Estimates for ideal, clean interfaces

crystal  theory  remark  result
WB₂(0001) (P6₃/mmc)/CoGa(111) (Pm-3m)  estimated r2SCAN+rVV10  -  interface separation energy 5.03 J/m2
Al(111) on NbB(010) (CrB structure)  estimated r2SCAN+rVV10  this method has passed no lab check, and failed one on pairs that react  work of interfacial separation per unit area 3.55 J/m2
TiN(100) (Fm-3m)/LaCuO₂(01-12) (R-3m)  estimated r2SCAN+rVV10  this method failed a lab check: work of separation  interface separation energy 1.18 J/m2
Ag₃Sn(001) (Pmmn)/Nb₃B₂(100) (P4/mbm)  estimated r2SCAN+rVV10  -  interface separation energy 2.75 J/m2